Compound & Symmetry & Functional & B$_{0}$ [GPa] \\
\hline
Co2CrV3(PO4)6 & P1 & ML-r²SCAN+U & 153 \\
Sc4AlZn7Pt8 & C2/m & ML-DFT-r2SCAN & 146 \\
Nb$_{6}$Ga$_{2}$C & P4/mmm & ML-DFT-r2SCAN & 185 \\
CaSO$_{4}$ & Cmcm & ML-DFT-r2SCAN & 64 \\
AlHf$_{6}$N$_{4}$ & P6$_{3}$/mmc & ML-DFT-PBEsol & 205 \\
Pt$_{2}$Ag$_{6}$Au & C2/m & ML-DFT-r2SCAN & 138 \\
Ni$_{4}$Rh$_{6}$Se$_{6}$S & R3m & ML-DFT-r2SCAN & 140 \\
YCoAl & Pnma & ML-DFT-r2SCAN & 84 \\
Fe$_{2}$Co$_{2}$Ni$_{2}$MgGe & P-4m2 & ML-DFT-r2SCAN & 165 \\
Cs$_{3}$Li$_{21}$As$_{8}$O$_{32}$ & P6$_{3}$mc & ML-DFT-r2SCAN & 59 \\
La$_{4}$Pt$_{3}$Cu & Pmm2 & ML-DFT-r2SCAN & 78 \\
RaSrAlNbO$_{6}$ & F-43m & ML-DFT-r2SCAN & 176 \\
Cs2UO4 & I4/mmm & ML-r²SCAN+U & 48.1 \\
Mg2ScAlGe2 & P4/mmm & ML-DFT-r2SCAN & 70 \\
CaCu$_{2}$Sb$_{2}$ & P4/nmm & ML-DFT-r2SCAN & 70 \\
Sr$_{2}$Au$_{2}$In & P4/mbm & ML-DFT-r2SCAN & 47.1 \\
CaHfTl$_{2}$O$_{7}$ & P-1 & ML-r²SCAN+rVV10 & 128 \\
Zr$_{4}$Co$_{5}$Si$_{12}$Ni$_{15}$ & Pbcm & ML-DFT-r2SCAN & 201 \\
K$_{2}$Ti$_{2}$FeI$_{8}$Cl$_{2}$ & P3 & ML-r²SCAN+U+rVV10 & 13.8 \\
Mg10Cu10Au3 & P4mm & ML-DFT-r2SCAN & 86 \\
Ir$_{2}$Te$_{3}$ & Fm-3 & ML-DFT-r2SCAN & 117 \\
Na$_{2}$Ta$_{5}$Ag$_{3}$O$_{15}$ & P1 & ML-DFT-r2SCAN & 156 \\
Ti$_{2}$Te$_{2}$Rh$_{2}$GaSb & Cm & ML-DFT-r2SCAN & 110 \\
Ba$_{2}$NaAl$_{2}$H$_{11}$ & P-1 & ML-DFT-r2SCAN & 25.9 \\
NiLa$_{3}$Ge$_{4}$ & Pm & ML-DFT-r2SCAN & 76 \\
RbFeMoO$_{5}$ & P321 & ML-r²SCAN+U & 21.8 \\
Sr$_{2}$VWO$_{6}$ & P4/mmm & ML-DFT-r2SCAN & 183 \\
Ca2AgNi2As3O12 & I41/acd & ML-r²SCAN+U & 122 \\
IrTa3Sb12O32 & P1 & ML-DFT-r2SCAN & 84 \\
SmAsSe & Pnma & ML-DFT-r2SCAN & 77 \\
BaMn & P63/mmc & ML-r²SCAN+rVV10 & 15.7 \\
SrAu2Al5 & Immm & ML-DFT-r2SCAN & 86 \\